Values estimated by a neural network for real and hypothetical materials:

formula, symmetry, system, functional, remark, result
TiAlN₂(110) (P4/mmm) [rock salt (100)]/HgF₂(111) (Fm3̄m), -, -, ML-r2SCAN+rVV10 with HSE06 band edges, this method failed a lab check, electron injection barrier -0.1 eV
LaOBr(001) (P4/nmm)/ZnO(112̄0) (P6₃mc) interface, -, -, ML-r2SCAN+rVV10 with HSE06 band edges, -, VBM of LaOBr relative to ZnO -1.1 eV
hexagonal InTi₂O, P6₃/mmc, "neutral O vacancy (VO), O-rich", ML-r2SCAN, -, formation enthalpy 5.5 eV
monoclinic SnNb₇Ba₁₃KO₃₃, P2, -, ML-r2SCAN, -, average linear thermal expansion coefficient at room temperature 11 ppm/K
tetragonal RhNi₂Fe(110), P4/mmm, -, ML-r2SCAN, -, workfunction 4.5 eV
monoclinic WIr₂Ga₆Na₆O₁₂, C2/m, -, ML-r2SCAN, -, effective mass of a hole (m*_h) 2.7 m_e
ZrO₂ with an Ir₃Be metal gate, -, -, ML-r2SCAN, a learned potential made the glass; this method failed a lab check, effective metal work function 4.6 eV
trigonal InAgP₂Te₆, P3̄1c, -, ML-r2SCAN and r2SCAN+rVV10, -, ε(0) 21
amorphous Si68Ga21Zr11 oxide, -, -, ML-r2SCAN+rVV10, a learned potential made the glass, elastic modulus (E) 66 GPa
monolayer phosphorene on Al(110), -, -, ML-r2SCAN+rVV10 with HSE06 band edges, this method failed a lab check, electron injection barrier 0.4 eV
tetragonal Au₂MoO₆C(001), I4̄2m, -, ML-r2SCAN+rVV10, -, specific surface energy 0.2 J m⁻²
Na₂HgO₂(001) (I4/mmm)/SrF₂(111) (Fm3̄m) interface, -, -, ML-r2SCAN+rVV10 with HSE06 band edges, -, VBM of Na₂HgO₂ relative to SrF₂ 4.4 eV
trigonal Al₂NbTi₃N₂, P3m1, -, ML-r2SCAN, -, B_0 176 GPa
cubic Ir₂SnHf, Fm3̄m, -, ML-r2SCAN, -, estimated VBM–CBM gap 0.0 eV
NbN(101̄1) (P6̄m2)/WSe₂(0001) (P6₃/mmc) interface, -, -, ML-r2SCAN+rVV10, this method failed a lab check, work of separation per unit area 1.4 J m⁻²
SrCa2Ge3N6, P63/m, "Ca on Ge's site, in the growth that favours it most", ML-r2SCAN with HSE06 band edges, further charges may be stable, midgap formation energy 3.7 eV